Approximate values from a learned model.

With ML-r2SCAN meta-GGA, we obtain for the crystalline Pd₃Ag–a-Al₂O₃ interface, interfacial oxygen 4.5 nm⁻² (remark: a learned potential made the glass) an unrelaxed work of adhesion of 1.73 J m⁻².
With ML-r2SCAN meta-GGA, we obtain for the (213̄1) face of Al₃O₃N (P6₃/m) a surface energy per unit area of 1.93 J m⁻².